These calculated values have been blurred a little, so none is exact.

Note that the approximate hybrid DFT (HSE06) impurity energy at the interface relative to the Ge interior for Mg substituting for Ge or Si at the interface of Ge grown on Si$_{0.25}$Ge$_{0.75}$(001) (1.59×10¹⁴ per cm²) (remark: the alloy is an ordered stand-in) is about 0.0 eV.
Using approximate hybrid DFT (HSE06), we find that the energy of segregation to the interface from within GaN for In$_{0.25}$Ga$_{0.75}$N on (0001) GaN with C substitution for N at the interface (2.85×10¹⁴ per cm²) is -0.18 eV.
For Ga substituting for Al or In at the In$_{0.5}$Al$_{0.5}$As/InP(001) interface (0.72×10¹⁴ per cm²), the approximate DFT (r2SCAN) energy of segregation to the interface from within In$_{0.5}$Al$_{0.5}$As is -0.15 eV.
With exchange and correlation described by approximate DFT (r2SCAN), the impurity energy at the interface relative to the Ge interior for Te in place of Ge or Si at the interface of Ge on Si0.25Ge0.75(001) (0.79×10¹⁴ per cm²) (remark: the alloy is an ordered stand-in) is about 0.00 eV.
Approximate DFT (r2SCAN) puts the energy of segregation to the interface from within Si$_{0.25}$Ge$_{0.75}$ for Li as an interstitial at the interface of Ge on Si0.25Ge0.75(001) (1.59×10¹⁴ per cm²) (remark: the alloy is an ordered stand-in) at 0.01 eV.
Property: energy of segregation to the interface from within AlN; system: Si substituting for Al or Ga at the AlN/GaN(0001) interface (2.85×10¹⁴ per cm²); approximate hybrid DFT (HSE06) value: about -0.38 eV.
Method: approximate hybrid DFT (HSE06); property: impurity energy at the interface relative to the Si interior; structure: H as an interstitial at the interface of Si on Si0.75Ge0.25(001) (1.66×10¹⁴ per cm²) (remark: the alloy is an ordered stand-in); value: about 0.00 eV.
Question: For B substituting for Al or Ga at the Al$_{0.5}$Ga$_{0.5}$As/GaAs(001) interface (1.56×10¹⁴ per cm²), what is the energy of segregation to the interface from within Al$_{0.5}$Ga$_{0.5}$As in approximate hybrid DFT (HSE06)? Answer: 0.0 eV.
The impurity energy at the interface relative to the Ge interior that approximate DFT (r2SCAN) assigns to a substitutional B impurity (Ge or Si site) at the Ge-on-Si(001) interface (1.69×10¹⁴ per cm²) is about 0.15 eV.
[approximate DFT (r2SCAN)] The impurity energy at the interface relative to the Si interior for interstitial bromine at the interface of germanium grown on (110)-oriented silicon (1.59×10¹⁴ per cm²) (remark: another sort of site lies lower) is about -0.19 eV.
Going by approximate DFT (r2SCAN), the impurity energy at the interface relative to the Ge interior for a substitutional Bi impurity (Ge or Si site) at the Ge-on-Si(111) interface (1.95×10¹⁴ per cm²) should be -0.2 eV.
With exchange and correlation described by approximate hybrid DFT (HSE06), the impurity energy at the interface relative to the Si interior for Sb in place of Ge or Si at the interface of Si0.5Ge0.5 on Si(001) (1.69×10¹⁴ per cm²) (remark: the alloy is an ordered stand-in) is about 0.04 eV.
For a substitutional N impurity (Ge or Si site) at the Ge-on-Si(111) interface (1.95×10¹⁴ per cm²) (remark: another sort of site lies lower), the impurity energy at the interface relative to the Si interior expected from approximate DFT (r2SCAN) is -0.1 eV.
Checked the approximate hybrid DFT (HSE06) energy of segregation to the interface from within GaAs for AlAs on (001) GaAs with C substitution for As at the interface (1.56×10¹⁴ per cm²) and got about -0.4 eV.
For the Si$_{0.5}$Ge$_{0.5}$/Si(110) heterojunction with P on an interfacial Ge or Si site (1.19×10¹⁴ per cm²) (remark: the alloy is an ordered stand-in), the impurity energy at the interface relative to the Si interior expected from approximate hybrid DFT (HSE06) is 0.06 eV.
As for Bi in place of As at the interface of In0.5Al0.5As on In0.5Ga0.5As(001) (0.72×10¹⁴ per cm²), the energy of segregation to the interface from within In$_{0.5}$Al$_{0.5}$As with approximate DFT (r2SCAN) comes out at -0.13 eV.
For the GaP/Si(001) interface containing F interstitials (1.69×10¹⁴ per cm²), approximate DFT (r2SCAN) gives the energy of segregation to the interface from within GaP as about -0.6 eV.
The approximate DFT (r2SCAN) value of the energy of segregation to the interface from within In$_{0.5}$Ga$_{0.5}$P for In$_{0.5}$Al$_{0.5}$P on (001) In$_{0.5}$Ga$_{0.5}$P with S substitution for P at the interface (1.55×10¹⁴ per cm²) is 0.03 eV.
